{"formula": "(001) O₅TaV surface", "sg": "P2₁2₁2₁, #19", "xc": "ML-r2SCAN", "ionisation energy [eV]": 8.75}
{"formula": "amorphous Si30S20Se36Te14", "xc": "ML-HSE06", "remark": "a learned potential made the glass", "predicted E_gap (excl. tail states) [eV]": 2.65}
{"formula": "BaHCl(001)/La₄Ti₃O₁₂(0001)", "xc": "ML-r²SCAN+rVV10", "remark": "this method failed a lab check", "work of separation per unit area [J/m^2]": 0.51}
{"formula": "CaCo3Ga2", "sg": "Cmmm", "xc": "ML-r2SCAN", "bulk elastic modulus [GPa]": 102}
{"formula": "MnO₁₄S₂Te₂Tm₂", "sg": "P1̄, #2", "xc": "ML-r²SCAN and HSE06", "electronic part of the relative permittivity (εel)": 3.15}
{"formula": "AuCa₂LaN", "sg": "P4/mmm, #123", "xc": "ML-r2SCAN", "plasma energy ħω_p [eV]": 3.41}
{"formula": "PdPb2 on Ge(110)", "xc": "ML-r2SCAN", "γ_int [J/m^2]": 0.59}
{"formula": "P₃Sb₂Te₉", "sg": "P2₁/c, #14", "case": "neutral tellurium-site vacancy, Te-rich limit", "xc": "ML-r²SCAN+rVV10", "formation energy [eV]": 0.51}
{"formula": "Ir₂Mg₈Mn", "sg": "C2/m, #12", "xc": "ML-r2SCAN", "ΔHf [eV atom⁻¹]": -0.20}
{"formula": "AlAs0.5P0.5/In0.75Al0.25As0.5P0.5 on GaAs(001)", "xc": "ML-HSE06 + SOC", "remark": "this method failed a lab check", "VBM of AlAs₀.₅P₀.₅ relative to In₀.₇₅Al₀.₂₅As₀.₅P₀.₅ [eV]": -0.55}
{"formula": "Ir2Al9", "sg": "P21/c", "xc": "ML-r2SCAN", "shear modulus [GPa]": 76}
{"formula": "B₂BaSe₆", "sg": "Cmce, #64", "case": "interstitial hydrogen, at the chemical potential limit most favorable to the defect", "xc": "ML-r²SCAN with HSE06 band edges", "remark": "further charges may be stable", "formation energy ΔEf with the Fermi level at the center of the bandgap [eV]": 1.14}